Learned estimates of DFT results for known or invented materials (not first-principles results):

When B2CrSe6 (space group C2/m) is calculated with ML-r2SCAN+rVV10, the interband imaginary permittivity ε″ at 0.75 eV is 11.0.